Surrogate-model predictions for possibly hypothetical materials (not first-principles results).

LuRuO4 (P-1) was studied in ML-DFT-r2SCAN, where its highest phonon frequency equals 787 cm-1.